{"compound": "In0.125Al0.875N/Al0.3125Ga0.6875N on Al0.1875Ga0.8125N(0001)", "method": "ML-HSE06 + SOC", "remark": "this method failed a lab check", "band offset CBM(Al0.3125Ga0.6875N) − CBM(In0.125Al0.875N) [eV]": -0.27}